However they are worded, all statements below give machine-learned estimates of the named method's results, not calculations or measurements. Some random noise has been added.

Going by surrogate r2SCAN, the solute segregation energy (energy with the dopant at its preferred interface site less that with it in the semiconductor) for the Zr2Si/Ge(111) heterointerface hosting interstitial Al (remark: an idealized interface) should be about -3.9 eV.
The surrogate r2SCAN number for the energy of segregation (dopant at the optimal interface site minus dopant in the semiconductor) of one Na atom in an interstitial position at the interface of Hf (hcp) on Si(110) (remark: an idealized interface) is about -1.62 eV.
Surrogate r2SCAN puts the interfacial segregation energy (energy at the preferred interface site, taking the semiconductor interior as zero) for an extra S atom between lattice sites at the HfW2 (relaxed from COD 1538989)/Si(110) interface (remark: an idealized interface) at -3.2 eV.
For the Ag_i defect at the boundary between Si(001) and a film of NbC (rock salt) (remark: an idealized interface), we find the surrogate r2SCAN segregation energy (dopant energy at the best interface site minus that inside the semiconductor) to be about -2.06 eV.
For an extra W atom between lattice sites at the VN/Si(110) interface (remark: an idealized interface), the solute segregation energy (energy with the dopant at its preferred interface site less that with it in the semiconductor) at the surrogate r2SCAN level of theory is about -1.5 eV.
The surrogate r2SCAN functional places the minimum segregation energy (interface minus semiconductor interior, at the most favourable site) for the Au_i defect placed at the YGe-on-Si(111) interface (remark: an idealized interface) at -3.28 eV.
For F at an interstitial site at the Si(001) face beneath a layer of amorphous La2O3 (remark: an idealized interface; a learned potential made the glass), we find the surrogate r2SCAN segregation energy (minimum dopant energy over interface sites minus its energy within the semiconductor) to be -1.7 eV.
Using surrogate r2SCAN, we find that the energy of segregation (dopant at the optimal interface site minus dopant in the semiconductor) for an interstitial F atom at the interface that Si(110) forms with YC2 (remark: an idealized interface) is -2.3 eV.
For the dopant segregation energy of an interstitial Hf atom at the buried interface of HfGe-covered Si(001) (remark: an idealized interface), surrogate r2SCAN yields -3.8 eV.
Note on Zn on the Si sublattice at the plane of contact between Lu and Si(110) (remark: an idealized interface): best-site segregation energy with surrogate r2SCAN is -1.82 eV.
Surrogate r2SCAN | the Al_i defect at an interface site in the V/Si(110) stack (remark: an idealized interface) | interface segregation energy | -2.9 eV
